Machine-learning estimates, not calculations

estimated r2SCAN+rVV10 gives fcc Pt(100) on cubic YZn(110) a work of separation of 4.9 J/m².
estimated r2SCAN+rVV10 gives Cd(0001) in contact with Ti-terminated Ti3SiC2(0001) (312 MAX type) (remark: this method has passed no lab check, and failed one on pairs that react) a work of separation of 3.1 J/m².
estimated r2SCAN+rVV10 gives tetragonal MnPd(001) on orthorhombic SrHfO3(001) (remark: this method failed a lab check: work of separation) a work of separation of 1.5 J/m².
estimated r2SCAN+rVV10 predicts that P21/c Ag2SiS3(001) on F-43m GaN(100) has a work of separation of 2 J/m².
estimated r2SCAN+rVV10 predicts that P63/mmc Ru(10-10) on P-3m1 Hf2N2S(01-11) (remark: this method failed a lab check: work of separation) has a work of separation of 2.4 J/m².
estimated r2SCAN+rVV10 predicts that tetragonal Mn2Au(001) on post-perovskite CaPtO3(001) (remark: this method failed a lab check: work of separation) has a work of separation of 2.7 J/m².
estimated r2SCAN+rVV10 predicts that NiAs-type RhTe(10-10) on cubic Rb2PtCl6(110) (remark: this method failed a lab check: work of separation) has a work of separation of 0.2 J/m².
estimated r2SCAN+rVV10 gives orthorhombic PbCl2(001) on rhombohedral La2GeI2(0001) a work of separation of 0.3 J/m².
estimated r2SCAN+rVV10 predicts that Cmcm YGe3(010) on Pm-3n Mo3Ge(100) has a work of separation of 3.6 J/m².
estimated r2SCAN+rVV10 gives Sr(111) on MgTiO3(10−14) (ilmenite structure) (remark: this method failed a lab check: a work of adhesion's change between two substrates) a work of separation of 1.1 J/m².
estimated r2SCAN+rVV10 predicts that rhombohedral Zr3O(0001) on orthorhombic Si2N2O(100) (remark: this method failed a lab check: work of separation) has a work of separation of 4 J/m².
estimated r2SCAN+rVV10 predicts that 1T-PdTe2(0001) on AlB2-type YSi2(10-10) has a work of separation of 0.7 J/m².
estimated r2SCAN+rVV10 gives cubic NdB6(111) on bcc Li(111) a work of separation of 1.5 J/m².
estimated r2SCAN+rVV10 gives orthorhombic Pt2Ge3(100) on hexagonal Sc2O2S(0001) (remark: this method failed a lab check: work of separation) a work of separation of 0.9 J/m².
estimated r2SCAN+rVV10 gives tetragonal TaAs(101) on rhombohedral NaYS2(0001) (remark: this method failed a lab check: work of separation) a work of separation of 0.4 J/m².
estimated r2SCAN+rVV10 gives P21/c Co2Al9(001) on F-43m ScPtSb(100) (remark: this method failed a lab check: work of separation) a work of separation of 2.5 J/m².
estimated r2SCAN+rVV10 gives cubic BAs(111)A on cubic C(111) a work of separation of 5.1 J/m².
estimated r2SCAN+rVV10 predicts that Pt3Sn(111) in contact with Sr-terminated SrVO3(001) (cubic perovskite type) (remark: this method has passed no lab check, and failed one on pairs that react) has a work of separation of 1.3 J/m².
estimated r2SCAN+rVV10 gives tetragonal Zr3Te(110) on hexagonal Hf(0001) a work of separation of 3.8 J/m².
estimated r2SCAN+rVV10 predicts that cubic BAs(111)B on rhombohedral YOF(0001) has a work of separation of 0.7 J/m².
estimated r2SCAN+rVV10 predicts that Au(001) on SrF2(111) (fluorite structure) (remark: this method failed a lab check: a work of adhesion's change between two substrates) has a work of separation of 0.5 J/m².
estimated r2SCAN+rVV10 gives cubic MgSe2(100) on PbFCl-type BaHCl(001) a work of separation of 0.5 J/m².
estimated r2SCAN+rVV10 predicts that Hf(0001) in contact with ZnGa2O4(001) (spinel type) (remark: this method failed a lab check: a work of adhesion's change between two substrates) has a work of separation of 3.2 J/m².
estimated r2SCAN+rVV10 predicts that orthorhombic Ag2SeO4(111) on tetragonal PbClF(001) has a work of separation of 0.4 J/m².
estimated r2SCAN+rVV10 gives rhombohedral Pd20Te7(01-12) on cubic MgAg(110) a work of separation of 2.2 J/m².
estimated r2SCAN+rVV10 predicts that trigonal SiO2(10-10) on orthorhombic SrCaSi(001) has a work of separation of 2.5 J/m².
estimated r2SCAN+rVV10 predicts that Mo(110) in contact with W-terminated W2B(001) (CuAl2 type) (remark: this method has passed no lab check, and failed one on pairs that react) has a work of separation of 6.2 J/m².
estimated r2SCAN+rVV10 gives P63/mcm Zr5Si3(10-10) on Pnma CaTiO3(100) (remark: this method failed a lab check: work of separation) a work of separation of 2.4 J/m².
estimated r2SCAN+rVV10 gives cubic LaRh2(100) on rhombohedral Bi2GeTe4(0001) (remark: this method failed a lab check: work of separation) a work of separation of 1.7 J/m².
estimated r2SCAN+rVV10 predicts that trigonal TiTe2(0001) on hexagonal Si3N4(0001) (remark: this method failed a lab check: work of separation) has a work of separation of 0.5 J/m².
estimated r2SCAN+rVV10 gives cubic LaRu2(111) on fcc Al(100) a work of separation of 2.8 J/m².
estimated r2SCAN+rVV10 gives orthorhombic ZrTe5(021) on B2 HoRh(110) a work of separation of 1.8 J/m².